# Neural-network predictions for materials that may not exist (not first-principles results)

Task: estimate the ML-r²SCAN+rVV10 with HSE06 band edges result for a Sb self-interstitial in Zn$_{3}$Sb$_{2}$As$_{4}$ [P4$_{3}$2$_{1}$2] (remark: further charges may be stable).
Answer: transition level ε(0/+1) measured from the VBM 0.70 eV

Q: What does ML-r²SCAN with HSE06 band edges give for a Cl-for-O substitution in ordered In$_{1.75}$Ga$_{0.25}$O$_{3}$ [C2/c] (remark: further charges may be stable)?
A: The transition level ε(0/+1) measured from the VBM is 2.66 eV.

Task: estimate the ML-HSE06 hybrid DFT result for Cl on S's site in Mg2SeS [P3m1] (remark: further charges may be stable).
Answer: transition level ε(0/+1) measured from the VBM 3.73 eV

Q: What does ML-r²SCAN with HSE06 band edges give for a Ge self-interstitial in ordered Ge$_{0.875}$Si$_{0.125}$F$_{4}$ [I$\bar{4}$3m] (remark: further charges may be stable)?
A: The transition level ε(0/+1) measured from the VBM is 5.27 eV.

Q: What does ML-HSE06 hybrid DFT give for Mg vacancy in Fr2MgTe2 [Ibam] (remark: further charges may be stable)?
A: The transition level ε(0/+1) measured from the VBM is 0.39 eV.

Q: What does ML-DD-RSH-CAM give for H at an interstitial site in Y$_{2}$MoO$_{6}$ [P2$_{1}$2$_{1}$2$_{1}$] (remark: further charges may be stable)?
A: The transition level ε(0/+1) measured from the VBM is 3.87 eV.

Task: estimate the ML-r²SCAN with HSE06 band edges result for interstitial O in Ca2SiO4 [Pnma] (remark: further charges may be stable).
Answer: transition level ε(0/+1) measured from the VBM 0.99 eV

Task: estimate the ML-r²SCAN with HSE06 band edges result for a Cl-for-O substitution in beta-Sb$_{2}$O$_{3}$ (remark: further charges may be stable).
Answer: transition level ε(0/+1) measured from the VBM 2.65 eV

Q: What does ML-HSE06 hybrid DFT give for a Fe-for-Zn substitution in Zr$_{7}$Zn$_{8}$GeS$_{3}$O$_{21}$ [P$\bar{1}$] (remark: further charges may be stable)?
A: The transition level ε(0/+1) measured from the VBM is 1.60 eV.

Q: What does ML-DD-RSH-CAM give for a P-for-Se substitution in ordered ZrSe$_{0.5}$S$_{1.5}$ [C2/m] (remark: further charges may be stable)?
A: The transition level ε(0/+1) measured from the VBM is 0.44 eV.

Task: estimate the ML-r²SCAN with HSE06 band edges result for an O-for-P substitution in ordered Ga$_{0.75}$In$_{0.25}$P [P$\bar{4}$3m] (remark: further charges may be stable).
Answer: transition level ε(0/+1) measured from the VBM 1.30 eV

Task: estimate the ML-r²SCAN+rVV10 with HSE06 band edges result for a vacant O site in Sn$_{3}$O$_{4}$ [P2$_{1}$/c] (remark: further charges may be stable).
Answer: transition level ε(0/+1) measured from the VBM 0.83 eV